# Machine-learning estimates for real and hypothetical materials

ML-HSE06, on the structure from r2SCAN gives orthorhombic AcMnInO₅ (space group Pbam, orthorhombic) an electronic permittivity in HSE06 of 4.80. ML-r2SCAN+rVV10 gives Fm-3m LaSb(100) on F-43m TiPtGe(110) (remark: this method failed a lab check) a work of separation of 1.75 J/m². ML-r2SCAN gives largely disordered MgV on a-Al₂O₃ (remark: a learned potential made the glass) a unrelaxed work of separation of 2.48 J/m². ML-TASK predicts that triclinic Mg₂Ti₅O₁₂ (space group P-1, triclinic) has a predicted band gap of 3.51 eV. ML-PBEsol predicts that Ag7GeIr13Ru3 (space group P4/mmm) has a phonon-limited resistivity at 300 K of 17.8 μΩ cm. ML-r2SCAN with HSE06 band edges gives the AlGaN₂ (000-1)–Er₂Pt interface (remark: this method failed a lab check; 4f levels left out) an electron barrier of 1.65 eV. ML-r2SCAN gives GaTa on amorphous ZrO2 (remark: a learned potential made the glass; this method failed a lab check) an effective work function of 4.04 eV. ML-r2SCAN+rVV10 with HSE06 band edges gives a Sn_Sb center in tetragonal CaSnSb₂ (space group I-42d, tetragonal) (remark: further charges may be stable) a transition level above valence band (0/-1) of 0.33 eV. ML-r2SCAN+rVV10 gives the (0001) face of rhombohedral Ca₃B₃TlMgN₂ (space group R-3m, rhombohedral) a work function of 4.23 eV. ML-r2SCAN predicts that the Cu–Ni exchange defect in tetragonal Ni₈Cu (space group I4/mmm, tetragonal) (charge: 0) has an energy to exchange two nearby atoms of -0.14 eV. ML-r2SCAN gives crystalline TcZrC2 on amorphous ZrO2 with 7 O/nm² between them (remark: a learned potential made the glass) a unrelaxed work of separation of 3.04 J/m². ML-r2SCAN with HSE06 band edges gives the BP (001)–ZrRu₂ interface (remark: this method failed a lab check) an electron barrier of 1.01 eV.